A fitted model's guesses for materials that may not exist.

ordered Mg₀.₇₅Cd₀.₂₅Se (space group P-43m), Cd(Se) defect | ML-DD-RSH-CAM (remark: further charges may be stable) | (1+/0) donor level above the valence band 2.78 eV